Cs$_3$RbTeSe$_3$ (space group P2$_1$2$_1$2$_1$), (011) face
functional: an ML model of the study of adsorption in HSE06 (starting from r2SCAN+rVV10's structures)
HSE06 adsorption energy of CO: -0.25 eV

Ga$_{0.625}$In$_{0.375}$As/Al$_{0.4375}$In$_{0.5625}$P on a (001) InP substrate
functional: ML-HSE06 with spin–orbit coupling
remark: this method failed a lab check
valence band offset of the first layer with respect to the second layer: 0.57 eV

Ti$_3$Rh$_5$ on InAlAs$_2$(001)
functional: ML-r2SCAN with HSE06 band edges
remark: this method failed a lab check
n-type SBH: 0.58 eV

Ge$_2$As$_2$S$_7$ (space group Pc), T = 300 K
functional: ML-r2SCAN+rVV10
phonon thermal conductivity of the isotopically pure crystal: 1.13 W/(m·K)

Mg$_2$Si$_3$Ge$_2$B$_6$Rh$_3$ (space group P$\bar{4}$)
functional: ML-r2SCAN
predicted E$_{gap}$: 0.00 eV

Al$_{0.9375}$Ga$_{0.0625}$As$_{0.6875}$P$_{0.3125}$/Al$_{0.8125}$In$_{0.1875}$P on a (110) GaAs substrate
functional: ML-HSE06 with spin–orbit coupling
remark: this method failed a lab check
valence band offset of the first layer with respect to the second layer: 0.24 eV

GaVMoO$_6$ (space group P4$_2$nm), T = 300 K
functional: ML-r2SCAN+U
phonon thermal conductivity of the isotopically pure crystal: 5.5 W/(m·K)

LaSe(100) (Fm$\bar{3}$m)/CaS(100) (Fm$\bar{3}$m) interface
functional: ML-r2SCAN+rVV10 with HSE06 band edges
remark: this method failed a lab check
n-type SBH: 0.27 eV

Zn$_2$TeS (space group Cm), Se$_{\mathrm{Te}}$
functional: ML-r2SCAN+rVV10 with HSE06 band edges
remark: further charges may be stable
acceptor ionization energy (0/−): 2.21 eV

Ca$_3$CoNdO$_6$ (space group R$\bar{3}$c)
functional: ML-r2SCAN
enthalpy of formation: -2.85 eV/atom

Sr$_5$As$_3$I (space group I4/mcm)
functional: ML-r2SCAN+rVV10
remark: without LO-TO splitting
ω$_{max}$(Γ): 208 cm-1

CoRh2O4 (space group P21/m)
functional: ML-r2SCAN+U
hole effective mass: 3.9 m₀

Ti$_4$Pt$_2$Cu$_3$ (space group P$\bar{3}$m1), Pt vacancy hopping, path: the easiest
functional: ML-r2SCAN on a learned potential's paths
diffusion energy barrier: 1.71 eV

Nb$_2$AuPt$_9$ (space group P4/mmm)
functional: ML-r2SCAN
predicted E$_{gap}$: 0.00 eV

Ba$_3$Co$_2$Ir$_3$ (space group P4/mmm), (103) face
functional: ML-r2SCAN
surface energy per unit area: 0.60 J/m^2

HfNi$_{15}$Sb$_4$ (space group P4/mmm), (113) face
functional: an ML model of the study of adsorption in HSE06+D4 (starting from r2SCAN's structures)
oxygen adsorption energy E$_{ads}$ at the HSE06-D4 level: -0.82 eV

CaTa$_2$S$_2$O$_4$ (space group P$\bar{1}$), ($\bar{1}$11) face
functional: ML-r2SCAN+U
surface energy per unit area: 0.59 J/m^2

InSb$_{0.1875}$As$_{0.8125}$/InP$_{0.75}$As$_{0.25}$ on a (001) GaSb substrate
functional: ML-HSE06 with spin–orbit coupling
remark: this method failed a lab check
conduction band offset of the second layer with respect to the first layer: 0.31 eV

Tm(0001) (P6$_3$/mmc)/Sr$_3$GaN$_3$(0001) (P6$_3$/m) interface
functional: ML-r2SCAN+rVV10
remark: this method failed a lab check
separation work: 2.25 J/m^2

Ti6IrSn (space group Pm-3)
functional: ML-r2SCAN
ħω_p: 2.43 eV

Rb2Ni(NO2)2Cl2 (space group Cmce)
functional: ML-r2SCAN
average electron effective mass: 8.4 m₀

K$_3$BSe$_3$ (space group P2$_1$/c)
functional: ML-r2SCAN+rVV10
shear modulus of elasticity: 8.7 GPa

bilayer ZnPSe3
functional: ML-r2SCAN+rVV10
remark: this method failed a lab check
interfacial work of separation: 0.260 J/m^2

KEu$_2$BiPb$_2$I$_6$Cl$_6$ (space group P2)
functional: ML-r2SCAN
ε$_∞$ (r2SCAN): 4.36

HgCdTeS (space group R3m)
functional: ML-PBEsol with spin–orbit coupling
resistivity ρ at 300 K: 57 μΩ-cm

BBi (space group Im$\bar{3}$)
functional: ML-PBEsol
resistivity ρ at 300 K: 16.6 μΩ-cm

FrWO2F3 (space group Imma)
functional: ML-r2SCAN
hole effective mass: 4.3 m₀

Zr$_3$CrN$_6$ (space group Cmc2$_1$), (010) face, from the bulk band edges
functional: ML-HSE06
ionisation energy: 6.51 eV

LiHgUCl$_6$ (space group P312)
functional: ML-HSE06
predicted E$_{gap}$: 2.01 eV

LaNiIn (space group C2/m)
functional: ML-r2SCAN
predicted E$_{gap}$: 0.00 eV

Sn$_3$GeBr$_8$ (space group R$\bar{3}$m)
functional: ML-r2SCAN and r2SCAN+rVV10
ε$_∞$: 5.16

ZrC(100) (Fm$\bar{3}$m)/HoS(100) (Fm$\bar{3}$m) interface
functional: ML-r2SCAN+rVV10
remark: this method failed a lab check
separation work: 1.52 J/m^2